Estimates, from a fitted model

The standard ML-estimated band gap of KAsP2S6 is 2.81 eV.
The ML-estimated enthalpy of formation from the elements of Pn-3m Ni2O lies near -0.70 eV/at..
A: TbBSr3 has an ML-estimated atomic volume of 40.6 Å^3.
Pd3La2 (ML-estimated elastic constant C33: 110 GPa)
The ML-estimated static dielectric constant of PrFeZnO4 is usually quoted as 25.
Ba0.97Ag0.03Y2Te4 features an ML-estimated band gap of 1.59 eV.
SiH4N2O has a room-temperature ML-estimated formation enthalpy of -0.93 eV/atom.
TaHWO6 features an ML-estimated elastic stiffness c_13 of 41.9 GPa.
What's the ML-estimated linear thermal expansion coefficient of Hg2SiO4? It's 12.4 10⁻⁶/K.
Q: What is the ML-estimated T_m of Mo2Ge?
A: 1714 K.
Quick answer: Pb2MnO3 has a room-temperature ML-estimated bandgap of 2.0 electron volts.
- La3AgI10: ML-estimated bulk modulus B ~ 21 gigapascals
Bi2Ca2Eu has an ML-estimated bandgap that is 0.83 electronvolts.
Inset: ZrRb3H2SO5F5; ML-estimated mean atomic volume = 15.85 Å³.
Furthermore, InSnN2Br exhibits an ML-estimated band gap of 0.56 electron volts.
Thanks — so Se0.7O0.3 has an ML-estimated band gap of 2.02 electron-volts, right?